Estimated by a model fitted to DFT

orthorhombic ScAlN$_2$(110) [wurtzite (10-10)]/cubic MgTe$_2$(110) | ML-predicted r2SCAN+rVV10 | work of separation 1.26 J/m²
rhombohedral MoB$_2$(01$\bar{1}$2)/trigonal Ti$_2$O(01$\bar{1}$1) | ML-predicted r2SCAN+rVV10 | work of separation 4.1 J/m²
F-43m GaP(100) on I41/a SrZnF4(001) | ML-predicted r2SCAN+rVV10 | work of separation 1.06 J/m²
P6/mmm NbAu2(10-10) on Fm-3m Cs2PtCl6(111) | ML-predicted r2SCAN+rVV10 (remark: this method failed a lab check: work of separation) | work of separation 1.61 J/m²
tetragonal TaAs(101)/bcc V(110) | ML-predicted r2SCAN+rVV10 | work of separation 4.18 J/m²
cubic LaRh$_2$(110)/rhombohedral Bi(01$\bar{1}$2) | ML-predicted r2SCAN+rVV10 | work of separation 2.28 J/m²
Cr(110) on SnO2(110) (rutile structure) | ML-predicted r2SCAN+rVV10 (remark: this method failed a lab check: a work of adhesion's change between two substrates) | work of separation 2.86 J/m²
fcc Ag(100)/hexagonal YB$_2$(11$\bar{2}$0) | ML-predicted r2SCAN+rVV10 | work of separation 2 J/m²
rhombohedral GeSb$_2$Te$_4$(0001)/scheelite-type CaZnF$_4$(112) | ML-predicted r2SCAN+rVV10 | work of separation 0.27 J/m²
P6/mmm ThNi2(10-10) on I-42d AgInSe2(101) | ML-predicted r2SCAN+rVV10 (remark: this method failed a lab check: work of separation) | work of separation 2.15 J/m²
fcc Ag(110)/tetragonal Ni$_2$B(110) | ML-predicted r2SCAN+rVV10 | work of separation 2.58 J/m²
cubic NbC(100)/orthorhombic Nb$_2$B$_3$(010) | ML-predicted r2SCAN+rVV10 | work of separation 5.4 J/m²